Formula; Space group; Case; Method; C_v-weighted anharmonic phonon linewidth as % of frequency
MnScF5; C2/c; at 300 K; ML-DFT (r2SCAN); 7.50
MgZn2CdIn8Se16; Pbam; at 300 K; ML-r²SCAN+rVV10; 3.41